formula, space group, system, theory, result
tetragonal CdSr4O5, "P-4m2, no. 115", temperature: 300, ML-r2SCAN, direction-averaged phonon thermal conductivity of the isotopically pure crystal at room temperature from the Boltzmann transport equation with r2SCAN 6.9 W/(m K)
tetragonal YAl3Sb4, "I-42m, no. 121", temperature: 300, ML-r2SCAN, direction-averaged phonon thermal conductivity of the isotopically pure crystal at room temperature from the Boltzmann transport equation with r2SCAN 4.5 W/(m K)
rhombohedral LiErSe2, "R-3m, no. 166", for T = 300 K, ML-r2SCAN, lattice thermal conductivity κ_pure of isotopically pure material 2.52 W/(m K)
tetragonal Cu3Ga3SiSe8, "P-4, no. 81", temperature: 300, ML-r²SCAN+rVV10, direction-averaged phonon thermal conductivity of the isotopically pure crystal at room temperature from the Boltzmann transport equation with r2SCAN 5.4 W/(m K)
orthorhombic Ba3In2As4, "Pnnm, no. 58", for T = 300 K, ML-r²SCAN+rVV10, lattice thermal conductivity κ_pure of isotopically pure material 1.58 W/(m K)
tetragonal MgFeRhO4, "P4122, no. 91", for T = 300 K, ML-r²SCAN+U, lattice thermal conductivity κ_pure of isotopically pure material 30.6 W/(m K)
CsKCa6Si2As2, P21, -, ML-r2SCAN, direction-averaged phonon thermal conductivity of the isotopically pure crystal at room temperature from the Boltzmann transport equation with r2SCAN 0.90 W/(m K)
monoclinic Sr3Mg2Si3Sn2O15, "Cm, no. 8", temperature: 300, ML-r2SCAN, direction-averaged phonon thermal conductivity of the isotopically pure crystal at room temperature from the Boltzmann transport equation with r2SCAN 1.90 W/(m K)
K5NaO2Br2, Amm2, at 300 K, ML-r²SCAN+rVV10, lattice thermal conductivity κ_pure of isotopically pure material 0.87 W/(m K)
orthorhombic NaAu2PSe4, "I222, no. 23", -, ML-r²SCAN+rVV10, direction-averaged phonon thermal conductivity of the isotopically pure crystal at room temperature from the Boltzmann transport equation with r2SCAN 0.68 W/(m K)
YGeTaO6, P312, at 300 K, ML-r2SCAN, lattice thermal conductivity κ_pure of isotopically pure material 7.4 W/(m K)
Ba3CoNi4Ag4O16, P-1, at 300 K, ML-r2SCAN, lattice thermal conductivity κ_pure of isotopically pure material 4.5 W/(m K)
rhombohedral NdZr3F15, "R3m, no. 160", for T = 300 K, ML-r2SCAN, lattice thermal conductivity κ_pure of isotopically pure material 1.21 W/(m K)
AgSc5S8, C2/m, at 300 K, ML-r²SCAN+rVV10, lattice thermal conductivity κ_pure of isotopically pure material 1.74 W/(m K)
monoclinic MgMn4O8, "Pc, no. 7", for T = 300 K, ML-r²SCAN+U, lattice thermal conductivity κ_pure of isotopically pure material 10.6 W/(m K)
trigonal BaNb2O6, "P-31m, no. 162", -, ML-r2SCAN, direction-averaged phonon thermal conductivity of the isotopically pure crystal at room temperature from the Boltzmann transport equation with r2SCAN 2.69 W/(m K)
rhombohedral CsRbPtH2, "R3m, no. 160", for T = 300 K, ML-r²SCAN+rVV10, lattice thermal conductivity κ_pure of isotopically pure material 1.21 W/(m K)
tetragonal Li2RuF6, "P42/mnm, no. 136", for T = 300 K, ML-r2SCAN, lattice thermal conductivity κ_pure of isotopically pure material 3.10 W/(m K)
Ca2MgSc2Ga2O11, P63mc, at 300 K, ML-r2SCAN, lattice thermal conductivity κ_pure of isotopically pure material 4.1 W/(m K)
monoclinic Li2YBiS4, "P2/m, no. 10", -, ML-r2SCAN, direction-averaged phonon thermal conductivity of the isotopically pure crystal at room temperature from the Boltzmann transport equation with r2SCAN 1.48 W/(m K)
hexagonal Lu2Se2S, "P63mc, no. 186", for T = 300 K, ML-r2SCAN, lattice thermal conductivity κ_pure of isotopically pure material 4.4 W/(m K)
Cu6TaNbTe8, P-4m2, temperature: 300, ML-r2SCAN, direction-averaged phonon thermal conductivity of the isotopically pure crystal at room temperature from the Boltzmann transport equation with r2SCAN 4.6 W/(m K)
Tl4MgBr6, R-3c, at 300 K, ML-r²SCAN+rVV10, lattice thermal conductivity κ_pure of isotopically pure material 0.35 W/(m K)
triclinic Cs2AgLiHfO4, "P-1, no. 2", temperature: 300, ML-r2SCAN, direction-averaged phonon thermal conductivity of the isotopically pure crystal at room temperature from the Boltzmann transport equation with r2SCAN 0.70 W/(m K)